Surrogate-model predictions for materials that may not exist (not first-principles results).

compound, symmetry, case, theory, remark, result
barium zinc oxide, #152, N on the O site (N_O), ML-r2SCAN with HSE06 band edges, further charges may be stable, E_CBM - E(0/-) 1.76 eV
Pbcm PbO(100) on Cmcm Ta3N5(110), -, -, ML-r2SCAN+rVV10, -, interface dipole -1.02 eV
InMg2Y2CS4, #229, -, ML-r²SCAN, -, reflectance at the dip 15.1 %
RbAsSe2, #61, "Se-on-As antisite defect (Se_As), in the growth limit that most favours this defect", ML-r2SCAN+rVV10 with HSE06 band edges, further charges may be stable, formation energy in the 0 charge state with the Fermi level at the valence band maximum 0.78 eV
Al2Fr2As2O, #2, -, ML-r2SCAN+rVV10, -, ΔH_f (incl. SOC) -1.28 eV per atom
PtFe7N2, #225, -, ML-r²SCAN, -, unscreened plasma energy of the conduction electrons 2.92 eV
Co4Ga5Al2Sc3La, #64, -, ML-r²SCAN, -, absorptive part of the interband relative permittivity at 0.5 eV 57
osmium diantimonide (101)/copper gallium diselenide (110), -, -, ML-r2SCAN+rVV10, -, interface dipole -0.26 eV
Ir4Ca2SiAs3, #115, -, ML-r²SCAN, -, worst-axis ρ_0λ 63 ×10⁻¹⁶ Ω m²
V3Cs2P7O23, #155, -, ML-r2SCAN+U, -, slope of ln(magnetic moment) vs. ln(volume) 0.04
Pd6FeP, #123, -, ML-r²SCAN, -, root-mean-square Fermi velocity 3.21 ×10⁵ m/s
Sc3Ga3Si2Ag6Se13, #115, -, ML-r2SCAN+rVV10, -, universal anisotropy index A^U 1.01